At the ML-DFT (r2SCAN) level, LaRh2As (No. 62) shows an interband ε2 (5 eV) of 8.9. According to ML-DFT (r2SCAN), Mg2Sc4Be6Zn (Cmcm) has an interband ε2 (5 eV) of 7.17. At the ML-DFT (r2SCAN) level, CaNiCu4 (No. 3) shows an interband ε2 (5 eV) of 4.80. At the ML-DFT (r2SCAN) level, In3GaGe3Ir9Pd8 (No. 194) shows an interband ε2 (5 eV) of 7.58. According to ML-DFT (r2SCAN), NiIr2Cu (P4mm) has an interband ε2 (5 eV) of 5.94. According to ML-DFT (r2SCAN), YMg2Ni9 (No. 194) has an interband ε2 (5 eV) of 6.30. According to ML-DFT (r2SCAN), Zr6Ge2Te (No. 189) has an interband ε2 (5 eV) of 9.6. At the ML-DFT (r2SCAN) level, Hf3Mn4Si4 (No. 71) shows an interband ε2 (5 eV) of 9.6. According to ML-DFT (r2SCAN), Ca2W3Si4 (P21/c) has an interband ε2 (5 eV) of 10.2. According to ML-DFT (r2SCAN), Sc3Co3SnGe2Pd3 (F-43m) has an interband ε2 (5 eV) of 10.6. At the ML-DFT (r2SCAN) level, PtZn3 (R-3m) shows an interband ε2 (5 eV) of 7.22. At the ML-DFT (r2SCAN) level, Sr3Ag4In4 (No. 71) shows an interband ε2 (5 eV) of 3.74.